These calculated values have been blurred a little, so none is exact.

For the energy at the top of the highest solute-atom jump of Zr migration by the vacancy mechanism in TiO2 (P42/mnm, rutile, on Ti's site, paired with a vacancy of Ti, charge -4), approximate DFT-HSE06 yields 2.74 eV.
The energy at the top of the highest solute-atom jump obtained with approximate DFT-r2SCAN for diffusion of Cu-site Si via Cu vacancies in fcc copper (Fm-3m) is 0.9 eV.
The approximate DFT-r2SCAN functional places the energy at the top of the highest solute-atom jump for diffusion of Rh-site Re via Rh vacancies in fcc metallic rhodium (Fm-3m) at about 2.93 eV.
The energy at the top of the highest solute-atom jump that approximate DFT-r2SCAN assigns to As migration by the vacancy mechanism in CoSi2 (Fm-3m, fluorite-type, on Si's site, paired with a vacancy of Si) is about 2.21 eV.
Within approximate DFT-HSE06, the energy at the top of the highest solute-atom jump for Cl migration by the vacancy mechanism in SnO2 (P42/mnm, rutile, on O's site, paired with a vacancy of O, charge +1) (remark: The lowest form has the vacancy as far from the guest as the definition allows, so they may repel, and be kept together only by the definition) comes to about 2.14 eV.
